Values estimated by a neural network for possibly hypothetical materials

Compound, Space group, System, Theory, Remark, Trap level E_t − E_v (0/-1) [eV]
SrVO2(SeO3)F, Pbca, Ni on V's site, ML-r2SCAN with HSE06 band edges, further charges may be stable, 2.66
orthorhombic BeAlON, No. 26, missing beryllium atom, ML-hybrid DFT (HSE06), further charges may be stable, 1.39
rhombohedral GeS, No. 160, substitutional vanadium impurity at the germanium site, ML-hybrid DFT (HSE06), further charges may be stable, 0.68
LiBeAs, P-6m2, Ge on As's site, ML-hybrid DFT (HSE06), further charges may be stable, 0.17
monoclinic Sc2O3, No. 12, substitutional magnesium impurity at the scandium site, ML-hybrid DFT (HSE06), further charges may be stable, 0.50
tetragonal AgCd2AlTe4, No. 121, substitutional antimony impurity at the tellurium site, ML-DD-RSH-CAM, further charges may be stable, 0.75
rhombohedral Y6MoO12, No. 148, hydrogen at an interstitial site, ML-DD-RSH-CAM, further charges may be stable, 4.37
monoclinic Ga2Si2O7, No. 15, gallium-on-silicon antisite, ML-DD-RSH-CAM, further charges may be stable, 3.07